None of the values below was calculated or measured; each is a machine-learned estimate of what the named method would yield. Some random noise has been added.

Going by surrogate HSE06, the pairing energy (isolated neutral defects minus neutral pair, positive if bound) for SiC (F-43m) containing Sc at a site normally held by Si and one S atom in an interstitial position as nearest neighbours should be about 1.6 eV.
Evaluating the cumulative binding energy for a vacancy whose nearest neighbours include three P and one Zn in Ge (Fd-3m) (remark: all defects neutral) with surrogate HSE06 gives 5.3 eV.
Method: surrogate HSE06; property: binding energy; structure: the first-neighbour pair formed by the Mo_i defect and a substitutional Pd atom in germanium (remark: all defects neutral); value: about 1.94 eV.
Question: For the amorphous HfO2/Si3Ge(001) heterointerface hosting a single Li interstitial (remark: an idealized interface; a learned potential made the glass), what is the dopant segregation energy (best interface site relative to the semiconductor interior, negative if the interface is preferred) in surrogate r2SCAN? Answer: -1.7 eV.
For Fe substituting for Si directly beside the Mn-on-Si substitution in SiGe, ordered as zinc blende (the real alloy is random), we find the surrogate HSE06 neutral binding energy (referenced to the two isolated neutral defects, positive if pairing is favoured) to be about 0.9 eV.
Result for C on a host lattice site at the buried interface of amorphous Si0.6Ca0.4O1.16N0.29-covered SiGe(001) (remark: an idealized interface; a learned potential made the glass), surrogate r2SCAN level, bulk-to-interface segregation energy: -0.9 eV.
Surrogate r2SCAN puts the work of separation for Mg(0001) in contact with anti-rutile-type Ti2N(111) across an interface containing 11.7 Cr atoms per square nanometre (remark: not checked against measurements) at 2.62 J/m2.
For an extra S atom between lattice sites placed at the Ir-on-Si(001) interface (remark: an idealized interface), the surrogate r2SCAN interface segregation energy (referenced to the dopant inside the semiconductor, negative if the best interface site attracts it) is -2.5 eV.
The entry for the W_Ge substitutional defect with an extra Cu atom between lattice sites as its nearest neighbour in SiGe, ordered as zinc blende (the real alloy is random) records the surrogate HSE06 association energy (energy released on pairing, with all species neutral) as 2.58 eV.
Within surrogate r2SCAN, the work of separation for the NiAl(110)/HfN(001) (rock salt structure) boundary decorated with S at an areal density of 5.5 nm^-2 (remark: not checked against measurements) comes to 0.9 J/m².
